interface of silver tantalate with NaNb<sub>0.75</sub>Ta<sub>0.25</sub>O<sub>3</sub> grown on SrTiO<sub>3</sub>(001) / an ML model of a dielectric-dependent hybrid + SOC (remark: this method failed a lab check) / CBO (second layer − the first layer): -0.4 eV
interface of β-In<sub>0.5</sub>Al<sub>0.5</sub>GaO<sub>3</sub> with β-In<sub>0.5</sub>Al<sub>1.5</sub>O<sub>3</sub> grown on β-Al<sub>0.25</sub>Ga<sub>1.75</sub>O<sub>3</sub>(−201) / an ML model of a dielectric-dependent hybrid + SOC (remark: this method failed a lab check) / CBO (second layer − the first layer): 0.9 eV
interface of potassium niobate with Ba<sub>0.5</sub>Pb<sub>0.5</sub>Hf<sub>0.25</sub>Ti<sub>0.75</sub>O<sub>3</sub> grown on LaScO<sub>3</sub>(001) / an ML model of a dielectric-dependent hybrid + SOC (remark: this method failed a lab check) / CBO (second layer − the first layer): 0.4 eV
K0.5Ag0.5Ta0.75Nb0.25O3/SrZrO3 on BaSn0.5Ti0.5O3(001) / an ML model of a dielectric-dependent hybrid + SOC (remark: this method failed a lab check) / CBO (second layer − the first layer): 2.0 eV
BaSnO3/Sr0.5Pb0.5TiO3 on BaSnO3(001) / an ML model of a dielectric-dependent hybrid + SOC (remark: this method failed a lab check) / CBO (second layer − the first layer): 0.8 eV
interface of PbGe<sub>0.75</sub>Ti<sub>0.25</sub>O<sub>3</sub> with sodium antimonate grown on SrGeO<sub>3</sub>(001) / an ML model of a dielectric-dependent hybrid + SOC (remark: this method failed a lab check) / CBO (second layer − the first layer): -0.8 eV
interface of β-In<sub>0.5</sub>Al<sub>1.5</sub>O<sub>3</sub> with β-In<sub>0.25</sub>Al<sub>0.75</sub>GaO<sub>3</sub> grown on β-AlIn<sub>0.25</sub>Ga<sub>0.75</sub>O<sub>3</sub>(010) / an ML model of a dielectric-dependent hybrid + SOC (remark: this method failed a lab check) / CBO (second layer − the first layer): -0.3 eV
interface of yttrium indium oxide with SrSn<sub>0.25</sub>Zr<sub>0.75</sub>O<sub>3</sub> grown on BaHf<sub>0.75</sub>Ge<sub>0.25</sub>O<sub>3</sub>(001) / an ML model of a dielectric-dependent hybrid + SOC (remark: this method failed a lab check) / CBO (second layer − the first layer): 0.9 eV
interface of strontium stannate with potassium tantalate grown on LSAT(001) / an ML model of a dielectric-dependent hybrid + SOC (remark: this method failed a lab check) / CBO (second layer − the first layer): -0.6 eV
interface of Pb<sub>0.5</sub>Ba<sub>0.5</sub>SnO<sub>3</sub> with lanthanum lutetium oxide grown on YInO<sub>3</sub>(001) / an ML model of a dielectric-dependent hybrid + SOC (remark: this method failed a lab check) / CBO (second layer − the first layer): 3.8 eV
interface of strontium titanate with lead hafnate grown on SrTiO<sub>3</sub>(001) / an ML model of a dielectric-dependent hybrid + SOC (remark: this method failed a lab check) / CBO (second layer − the first layer): 0.2 eV
interface of BiSc<sub>0.25</sub>Al<sub>0.75</sub>O<sub>3</sub> with KNb<sub>0.75</sub>Ta<sub>0.25</sub>O<sub>3</sub> grown on YInO<sub>3</sub>(001) / an ML model of a dielectric-dependent hybrid + SOC (remark: this method failed a lab check) / CBO (second layer − the first layer): -0.5 eV
interface of Bi<sub>0.5</sub>Y<sub>0.5</sub>ScO<sub>3</sub> with strontium titanate grown on AgNbO<sub>3</sub>(001) / an ML model of a dielectric-dependent hybrid + SOC (remark: this method failed a lab check) / CBO (second layer − the first layer): -1.5 eV
interface of calcium stannate with strontium hafnate grown on Ba<sub>0.5</sub>Pb<sub>0.5</sub>Zr<sub>0.5</sub>Sn<sub>0.5</sub>O<sub>3</sub>(001) / an ML model of a dielectric-dependent hybrid + SOC (remark: this method failed a lab check) / CBO (second layer − the first layer): 2.2 eV
interface of PbTi<sub>0.75</sub>Hf<sub>0.25</sub>O<sub>3</sub> with silver tantalate grown on Ba<sub>0.5</sub>Sr<sub>0.5</sub>TiO<sub>3</sub>(001) / an ML model of a dielectric-dependent hybrid + SOC (remark: this method failed a lab check) / CBO (second layer − the first layer): 0.4 eV
interface of β-Ga<sub>1.5</sub>In<sub>0.5</sub>O<sub>3</sub> with β-In<sub>0.25</sub>Al<sub>0.75</sub>GaO<sub>3</sub> grown on β-Al<sub>0.75</sub>In<sub>0.25</sub>GaO<sub>3</sub>(−201) / an ML model of a dielectric-dependent hybrid + SOC (remark: this method failed a lab check) / CBO (second layer − the first layer): 0.7 eV
interface of potassium metaantimonate with SrTi<sub>0.75</sub>Sn<sub>0.25</sub>O<sub>3</sub> grown on SrZr<sub>0.5</sub>Hf<sub>0.5</sub>O<sub>3</sub>(001) / an ML model of a dielectric-dependent hybrid + SOC (remark: this method failed a lab check) / CBO (second layer − the first layer): 2.5 eV
interface of Pb<sub>0.5</sub>Sr<sub>0.5</sub>SnO<sub>3</sub> with PbTi<sub>0.25</sub>Zr<sub>0.75</sub>O<sub>3</sub> grown on SrTiO<sub>3</sub>(001) / an ML model of a dielectric-dependent hybrid + SOC (remark: this method failed a lab check) / CBO (second layer − the first layer): 0.0 eV
NaNbO3/KTaO3 on Ba0.5Sr0.5Zr0.75Sn0.25O3(001) / an ML model of a dielectric-dependent hybrid + SOC (remark: this method failed a lab check) / CBO (second layer − the first layer): 0.4 eV
BaTiO3/K0.5Ag0.5Ta0.5Nb0.5O3 on LaScO3(001) / an ML model of a dielectric-dependent hybrid + SOC (remark: this method failed a lab check) / CBO (second layer − the first layer): -0.1 eV
La0.5Y0.5InO3/KNbO3 on SrSnO3(001) / an ML model of a dielectric-dependent hybrid + SOC (remark: this method failed a lab check) / CBO (second layer − the first layer): -1.9 eV
Ca0.5Pb0.5Zr0.75Sn0.25O3/Ba0.5Pb0.5HfO3 on PbZr0.5Hf0.5O3(001) / an ML model of a dielectric-dependent hybrid + SOC (remark: this method failed a lab check) / CBO (second layer − the first layer): -0.4 eV
LaAlO3/LaScO3 on YAlO3(001) / an ML model of a dielectric-dependent hybrid + SOC (remark: this method failed a lab check) / CBO (second layer − the first layer): 0.6 eV
interface of LaSc<sub>0.5</sub>Al<sub>0.5</sub>O<sub>3</sub> with Pb<sub>0.5</sub>Sr<sub>0.5</sub>TiO<sub>3</sub> grown on BiGa<sub>0.75</sub>In<sub>0.25</sub>O<sub>3</sub>(001) / an ML model of a dielectric-dependent hybrid + SOC (remark: this method failed a lab check) / CBO (second layer − the first layer): -2.8 eV